According to ML-PBEsol+U, Y11W12SbO48 [P1] has an εs of 20.
At the ML-r2SCAN meta-GGA level, monoclinic Na2MgGeO4 [Pc] shows an εs of 5.5.
According to ML-r2SCAN and r2SCAN+rVV10, tetragonal KNaLiPS4 [I-4] has an εs of 7.
At the ML-r2SCAN and r2SCAN+rVV10 level, monoclinic SrSnAs2 [P21/c] shows an εs of 18.
According to ML-r2SCAN and r2SCAN+rVV10, monoclinic Li2PbCeSe4 [P2/m] has an εs of 33.
According to ML-r2SCAN+U and HSE06, monoclinic Fe7CuO9F12 [Pc] has an εs of 13.
At the ML-r2SCAN+U, with HSE06's ε∞ level, triclinic Cu11O12 [P-1] shows an εs of 11.
At the ML-r2SCANh level, rhombohedral CdP2O6 [R3] shows an εs of 5.8.
According to ML-r2SCAN meta-GGA, orthorhombic Mg3SnHg3Se8 [Ibam] has an εs of 14.
At the ML-r2SCAN+rVV10 level, Rb2Mg3S4 [C222] shows an εs of 8.
At the ML-r2SCAN meta-GGA level, triclinic MgSc2TeO6 [P1] shows an εs of 18.
At the ML-r2SCANh level, triclinic KMgPO4 [P-1] shows an εs of 5.9.
At the ML-r2SCAN meta-GGA level, monoclinic Ga2Sn2O5 [C2/m] shows an εs of 17.
At the ML-r2SCAN meta-GGA level, monoclinic Ga2Ti2O7 [P21/c] shows an εs of 11.
According to ML-r2SCAN meta-GGA, monoclinic Ca2(CO3)Cl [P21/c] has an εs of 8.
At the ML-r2SCAN meta-GGA level, orthorhombic AcWO4Cl [Pnma] shows an εs of 13.
At the ML-r2SCAN+U and HSE06 level, monoclinic Li2VF5 [C2/c] shows an εs of 7.
At the ML-r2SCANh level, orthorhombic Na5InO4 [Pmmn] shows an εs of 6.4.
According to ML-r2SCAN+U and HSE06, monoclinic CaV3O5 [P21/m] has an εs of 20.
According to ML-r2SCAN meta-GGA, triclinic Na4CrO5 [P-1] has an εs of 9.
According to ML-HSEsol, triclinic MgAl4S7 [P1] has an εs of 7.
At the ML-r2SCAN meta-GGA level, tetragonal ordered Sr0.5Ca0.5SiAs2 [I-4] shows an εs of 20.
According to ML-r2SCAN and r2SCAN+rVV10, orthorhombic Mg3Te2I2 [Pmn21] has an εs of 6.5.
At the ML-r2SCAN+U and HSE06 level, SrNi2Sn2O7 [I4/mmm] shows an εs of 25.
At the ML-r2SCAN and r2SCAN+rVV10 level, monoclinic CdF2·H2O [P21] shows an εs of 7.
According to ML-r2SCANh, rhombohedral KSrI3 [R3c] has an εs of 5.8.
According to ML-r2SCANh, monoclinic PdPtSbO6 [C2/c] has an εs of 15.
According to ML-r2SCAN and r2SCAN+rVV10, orthorhombic Ca2CdP2 [Cmc21] has an εs of 16.
At the ML-r2SCAN+U and HSE06 level, monoclinic TiCr3O8 [Cc] shows an εs of 31.
According to ML-r2SCAN+rVV10, monoclinic K2NaNpSe4 [P2/m] has an εs of 12.
At the ML-r2SCAN+U and HSE06 level, NaTl2WF6 [C2/m] shows an εs of 15.
At the ML-r2SCAN+rVV10 and HSE06 level, triclinic Mn14Fe2Sn16S5O35 [P-1] shows an εs of 17.